Ba₄Bi₃CeO₁₂ [Im-3m]
functional: ML-r2SCAN
plasma frequency: 2.03 eV